Estimated by a model fitted to DFT

| Formula | System | Functional | Remark | 0/-1 ionization level above the VBM [eV] |
|---|---|---|---|---|
| monoclinic HfO2 | Nb_Hf-Re_Hf pair | ML-predicted HSE06 | shallow levels aren't counted | 4.48 |